Output of a DFT surrogate for known or invented materials (not first-principles results):

| Crystal | Symmetry | Method | Imaginary part of the interband dielectric function at 1.5 eV |
|---|---|---|---|
| TiZnGa₂ | I4̄3m | ML-DFT (r2SCAN) | 18.5 |
| MgPa₃S₆ | P6₃22 | ML-DFT (r2SCAN) | 2.05 |
| Ta₆Hf₂Au | C2/m | ML-DFT (r2SCAN) | 30.9 |
| Y₃₂As₉P₃C₄S₁₂ | P4₂/nnm | ML-DFT (r2SCAN) | 5.89 |
| SrIn₇ | Fm3̄m | ML-DFT (r2SCAN) | 31.4 |
| CoAg6Ni | P4/mmm | ML-DFT (r2SCAN) | 21.5 |
| Nb2Au2Si | Cmmm | ML-DFT (r2SCAN) | 27.8 |
| La9Cu8NiRh2Au12 | I4/mmm | ML-DFT (r2SCAN) | 21.5 |
| Rh₄MnPd | P4/mcc | ML-DFT (r2SCAN) | 43.8 |
| Ag₄As₃Pd₁₁Au₄O₆ | P3̄m1 | ML-DFT (r2SCAN) | 16.3 |
| Mo₂RuB₂ | P4/mbm | ML-DFT (r2SCAN) | 38.2 |
| Lu₂Zr₂Cu₂O | I4/mmm | ML-DFT (r2SCAN) | 22.1 |
| Ca₂TaPd₉ | P4/mmm | ML-DFT (r2SCAN) | 27.6 |
| Ni2YSc | P-4m2 | ML-DFT (r2SCAN) | 15.1 |
| ScZr₂Al₃ | Imma | ML-DFT (r2SCAN) | 20.9 |
| Ta₃In₃Co₃Au₂Se₁₃ | R3 | ML-r²SCAN+rVV10 | 8.2 |